Formula & Theory & Remark & Estimated Tauc bandgap E$_g$ [eV] \\
\hline
amorphous W$_{73}$In$_5$Se$_{22}$ & ML-r2SCAN with HSE06's shift & a learned potential made the glass; this method failed a lab check & 2.45 \\
amorphous (Al$_2$O$_3$)$_{0.291}$(TiO$_2$)$_{0.312}$(HfO$_2$)$_{0.27}$(Nb$_2$O$_5$)$_{0.128}$ & ML-r2SCAN with HSE06's shift & a learned potential made the glass; this method failed a lab check & 4.28 \\
amorphous Lu44Si34Cr22 oxide & ML-r2SCAN with HSE06's shift & a learned potential made the glass; this method failed a lab check & 4.08 \\
amorphous Ge$_7$Si$_{30}$Sb$_4$Te$_{59}$ & ML-r2SCAN with HSE06's shift & a learned potential made the glass; this method failed a lab check & 1.05 \\
amorphous Si67Ca18B15 oxide & ML-r2SCAN with HSE06's shift & a learned potential made the glass; this method failed a lab check & 6.98 \\
amorphous Ge$_{23}$Te$_{49}$Se$_{28}$ & ML-r2SCAN with HSE06's shift & a learned potential made the glass; this method failed a lab check & 0.87 \\
amorphous Al46Nb31Si23 oxide & ML-r2SCAN with HSE06's shift & a learned potential made the glass; this method failed a lab check & 4.52 \\
amorphous Ge$_{16}$As$_{13}$Te$_{43}$Se$_{28}$ & ML-r2SCAN with HSE06's shift & a learned potential made the glass; this method failed a lab check & 0.92 \\
amorphous Ti67Pd18La15 oxide & ML-r2SCAN with HSE06's shift & a learned potential made the glass; this method failed a lab check & 3.80 \\
amorphous (TiO$_2$)$_{0.851}$(La$_2$O$_3$)$_{0.149}$ & ML-r2SCAN with HSE06's shift & a learned potential made the glass; this method failed a lab check & 4.23 \\
amorphous (Nb$_2$O$_5$)$_{0.69}$(ZnO)$_{0.23}$(Ga$_2$O$_3$)$_{0.08}$ & ML-r2SCAN with HSE06's shift & a learned potential made the glass; this method failed a lab check & 4.20 \\
amorphous Hf$_{0.79}$Mg$_{0.17}$Si$_{0.04}$O$_{1.177}$N$_{0.435}$ & ML-r2SCAN with HSE06's shift & a learned potential made the glass; this method failed a lab check & 3.85 \\
amorphous Ge$_{42}$As$_{25}$Se$_{33}$ & ML-r2SCAN with HSE06's shift & a learned potential made the glass; this method failed a lab check & 0.72 \\
amorphous (SiO$_2$)$_{0.71}$(Y$_2$O$_3$)$_{0.194}$(Bi$_2$O$_3$)$_{0.097}$ & ML-r2SCAN with HSE06's shift & a learned potential made the glass; this method failed a lab check & 4.83 \\
amorphous (SiO$_2$)$_{0.802}$(B$_2$O$_3$)$_{0.162}$(Na$_2$O)$_{0.036}$ & ML-r2SCAN with HSE06's shift & a learned potential made the glass; this method failed a lab check & 7.83 \\
amorphous Si27Al73 & ML-r2SCAN with HSE06's shift & a learned potential made the glass; this method failed a lab check & 2.00 \\